amorphous GeSiAsS (atomic ratio Ge:Si:As:S = 24:8:30:38) | ML-HSE (remark: a learned potential made the glass) | estimated gap without tail states: 2.1 eV
amorphous Si–Y–Al–O–N (17.4 at.% Si, 16.6 at.% Y, 3.8 at.% Al, 56 at.% O and 6.2 at.% N) | ML-HSE (remark: a learned potential made the glass) | estimated gap with tail states: 4.9 eV
amorphous SiAsSbTe (atomic ratio Si:As:Sb:Te = 8:33:29:30) | ML-r2SCAN+D3 (remark: a learned potential made the glass) | estimated gap without tail states: 1.1 eV
amorphous GeSiAsSeS (atomic ratio Ge:Si:As:Se:S = 9:10:35:8:38) | ML-HSE (remark: a learned potential made the glass) | estimated gap without tail states: 2.4 eV
amorphous Si18.8La17.4O63.8 | ML-r²SCAN (remark: a learned potential made the glass) | estimated gap with tail states: 4.5 eV
amorphous Ga24.7Al13Mg2.8O59.4 | ML-HSE (remark: a learned potential made the glass) | estimated gap with tail states: 4.4 eV
amorphous GaP (atomic ratio Ga:P = 39:61) | ML-r2SCAN+D3 (remark: a learned potential made the glass) | estimated gap without tail states: 2.1 eV
amorphous GaTeSe (atomic ratio Ga:Te:Se = 14:22:64) | ML-r2SCAN+D3 (remark: a learned potential made the glass) | estimated gap without tail states: 1.1 eV
amorphous Si70Y26Ti4 oxynitride with 35% N | ML-HSE (remark: a learned potential made the glass) | estimated gap with tail states: 3.7 eV
amorphous Ge23.4Y6.5Ti4.5O65.6 | ML-HSE (remark: a learned potential made the glass) | estimated gap with tail states: 4.7 eV
amorphous GaSiAsSe (atomic ratio Ga:Si:As:Se = 30:8:28:34) | ML-HSE (remark: a learned potential made the glass) | estimated gap without tail states: 2.2 eV
amorphous Mg–Si–O–N (23.2 at.% Mg, 19 at.% Si, 51.5 at.% O and 6.4 at.% N) | ML-HSE (remark: a learned potential made the glass) | estimated gap with tail states: 4.5 eV